Calculated results with some random noise added

{"formula": "TiO2", "sg": "I41/amd", "case": "Ge_Ti + V_Ti complex with charge -4, anatase", "xc": "approximate HSE06", "remark": "The r2SCAN search in 96 sites also met a path whose top is at only about 2.0 eV", "diffusion barrier (within the (1 0 -1) plane) [eV]": 2.27}
{"formula": "Sc2O3", "sg": "Ia-3", "case": "Ge_Sc–V_Sc complex, q = -2, bixbyite", "xc": "approximate HSE06", "migration enthalpy (in all three dimensions) [eV]": 2.29}
{"formula": "C", "sg": "Fd-3m", "case": "interstitially diffusing Hf with charge +1, diamond-cubic, unpaired electrons: 1", "xc": "approximate r2SCAN", "remark": "In r2SCAN a form with the displaced host atom further from the guest, or the host further rearranged, lies up to 1.2 eV below the lowest compact form", "rate-limiting migration barrier (in all three dimensions) [eV]": 2.64}
{"formula": "CdTe", "sg": "F-43m", "case": "mobile interstitial Cu with charge +1, zinc-blende", "xc": "approximate HSE06", "diffusion barrier (in all three dimensions) [eV]": 0.46}
{"formula": "zinc-blende ZnTe", "case": "diffusing Fe interstitials carrying total charge +1, unpaired electrons: 3", "xc": "approximate r2SCAN", "remark": "The search reached its limit of time before it had tried every likely hop, so a lower path is likelier than usual", "kinetic barrier to long-range diffusion (in all three dimensions) [eV]": 0.38}
{"formula": "GaAs", "case": "Zr interstitial carrying total charge +2, zinc-blende, unpaired electrons: 2", "xc": "approximate HSE06", "remark": "The search reached its limit of time before it had tried every likely hop, so a lower path is likelier than usual; If the spin changes on the way, to 0 unpaired electrons, the barrier in r2SCAN could be as low as 1.20 eV; If the spin changes on the way, to 0 unpaired electrons, the barrier in HSE06 could be as low as 1.32 eV", "migration barrier (in all three dimensions) [eV]": 2.2}
{"formula": "AlAs", "sg": "F-43m", "case": "Si hopping via vacancies, zinc-blende, on Al's site, paired with a vacancy of Al, charge -2", "xc": "approximate r2SCAN", "hopping barrier for long-range diffusion (in all three dimensions) [eV]": 2.5}
{"formula": "BN", "sg": "P63/mmc", "case": "C interstitial, q = -2, hexagonal", "xc": "approximate r2SCAN", "activation energy for migration (within the (0 0 1) plane) [eV]": 0.65}
{"formula": "rhombohedral LaAlO3", "case": "+1 state of Ni atom at an interstitial site, unpaired electrons: 1", "xc": "approximate HSE06", "migration barrier (in all three dimensions) [eV]": 1.65}
{"formula": "ZnS", "sg": "F-43m", "case": "interstitial He atoms [0], zinc-blende", "xc": "approximate HSE06", "hopping barrier for long-range diffusion (in all three dimensions) [eV]": 0.75}
{"formula": "CaF2", "case": "interstitially diffusing He [0], fluorite-type", "xc": "approximate r2SCAN", "diffusion barrier (in all three dimensions) [eV]": 1.03}
{"formula": "YOF", "sg": "R-3m", "case": "Ga migration by the interstitial mechanism, rhombohedral, charge +3", "xc": "approximate r2SCAN", "remark": "In r2SCAN a form with the displaced host atom further from the guest, or the host further rearranged, lies up to 0.4 eV below the lowest compact form; In r2SCAN the search met a form with two or more host atoms on other elements' sites, 2.1 eV under the path's top", "hopping barrier for long-range diffusion (within the (0 0 1) plane) [eV]": 1.97}
{"formula": "ZnO", "case": "Al in interstitial configuration carrying total charge +3, wurtzite", "xc": "approximate HSE06", "remark": "In r2SCAN a form with the displaced host atom further from the guest, or the host further rearranged, lies up to 0.3 eV below the lowest compact form", "hopping barrier for long-range diffusion (within the (0 0 1) plane) [eV]": 1.99}
{"formula": "SiGe", "sg": "F-43m", "case": "mobile interstitial Zr carrying total charge +1, ordered zinc-blende, unpaired electrons: 3", "xc": "approximate HSE06", "remark": "If the spin changes on the way, to 1 unpaired electrons, the barrier in r2SCAN could be as low as 1.99 eV; If the spin changes on the way, to 1 unpaired electrons, the barrier in HSE06 could be as low as 2.05 eV", "kinetic barrier to long-range diffusion (in all three dimensions) [eV]": 2.63}
{"formula": "θ-Al2O3", "case": "N_O–V_O pair carrying total charge -1", "xc": "approximate r2SCAN", "remark": "At the highest saddle the closed shell isn't the lowest electronic state", "kinetic barrier to long-range diffusion (along [0 1 0]) [eV]": 5.19}
{"formula": "HfZrO4", "sg": "Pc", "case": "migration of interstitial Mg, ordered ferroelectric, charge +2", "xc": "approximate r2SCAN", "migration energy (along [1 0 0]) [eV]": 2.19}
{"formula": "SiC", "sg": "F-43m", "case": "diffusing Ge interstitials in charge state 0, 3C", "xc": "approximate r2SCAN", "energy barrier for diffusion (excluding formation) (in all three dimensions) [eV]": 1.87}
{"formula": "BeO", "sg": "P63mc", "case": "migration of interstitial Cl, wurtzite, charge -1", "xc": "approximate r2SCAN", "rate-limiting migration barrier (in all three dimensions) [eV]": 1.57}
{"formula": "Cu2O", "case": "0 state of He atom at an interstitial site, cuprite", "xc": "approximate r2SCAN", "migration barrier (in all three dimensions) [eV]": 0.39}
{"formula": "BAs", "case": "F(i), q = -1, zinc-blende", "xc": "approximate HSE06", "activation energy for migration (in all three dimensions) [eV]": 0.87}
{"formula": "Y2O3", "case": "Si_i(+4), bixbyite", "xc": "approximate r2SCAN", "migration enthalpy (in all three dimensions) [eV]": 3.07}
{"formula": "hcp Ru", "case": "Ag substituting Ru and migrating via a Ru vacancy", "xc": "approximate r2SCAN", "migration barrier (in all three dimensions) [eV]": 3.09}
{"formula": "GeO2", "case": "He(i) carrying total charge 0, rutile", "xc": "approximate r2SCAN", "energy barrier for diffusion (excluding formation) (along [0 0 1]) [eV]": 0.23}
{"formula": "HfSiO4", "case": "mobile interstitial Mg, q = +2, zircon-type", "xc": "approximate r2SCAN", "kinetic barrier to long-range diffusion (along [0 0 1]) [eV]": 0.65}